At the ML-r²SCAN+rVV10 level, amorphous B65Lu18Ti17 oxide (remark: a learned potential made the glass) shows an energy of formation from the elements of -2.92 eV/atom.

At the ML-r²SCAN+rVV10 with HSE06 band edges level, the tetragonal TaO$_{2}$ (110)/cubic ZnS (100) interface (remark: this method failed a lab check) shows an E$_{c}$ − E$_{F}$ at the interface of 1.03 eV.

At the ML-r²SCAN level, the neutral Se vacancy in Y$_{5}$Cu$_{2}$Se (yttrium copper selenide) (I4/mcm) (in the selenium-rich limit) shows an E$_{f}$ of 4.64 eV.

At the ML model of the study of a defect (r²SCAN, against HSE06's band edges) level, the Zn interstitial in CaIn$_{2}$Sb$_{2}$ (calcium indium antimonide) (P6$_{3}$/mmc) (remark: further charges may be stable) shows a formation energy of the defect with the Fermi level at mid-gap, under growth conditions that favour it of 1.70 eV.

At the ML-r²SCAN level, Co1 Ge2 Ir1 Mg2 Ti2 (P-4m2) shows a shear modulus G of 63 GPa.

According to ML-r²SCAN, a neutral Cr vacancy in CrGa12 (Im-3) (Cr-rich) has an E$_{f}$ of 1.31 eV.

At the ML-GGA-PBEsol level, ScRh intermetallic (Pm-3m) shows a ΔH$_{f}$ of -1.00 eV/atom.

At the ML-r²SCAN+rVV10 level, melt-quenched amorphous Sb–P–Te–Se (10 at.% Sb, 13 at.% P, 6 at.% Te and 71 at.% Se) (remark: a learned potential made the glass) shows a mass density of 4.41 g/cm^3.

According to ML-r²SCAN with HSE06 band edges, Sc$_{5}$Si$_{3}$/H-terminated diamond (110) (remark: this method failed a lab check) has an E$_{c}$ − E$_{F}$ at the interface of 4.73 eV.

According to ML-r²SCAN+rVV10 with HSE06 band edges, a film of Ni (001) on litharge-structured SnO (001) has an E$_{c}$ − E$_{F}$ at the interface of -0.11 eV.

At the ML-r²SCAN level, Ba3 Mg2 O18 Te5 Ti1 (P-1) shows a hole mass of 5.2 m0.

At the ML-HSE06 with spin–orbit coupling level, an In$_{x}$Ga$_{1-x}$P (x = 0.6875)/GaAs$_{1-x}$P$_{x}$ (x = 0.375) heterostructure on Al$_{0.1875}$Ga$_{0.8125}$As$_{0.125}$P$_{0.875}$(001) (remark: this method failed a lab check) shows a barrier height for electrons going from the first layer to the second layer of 0.31 eV.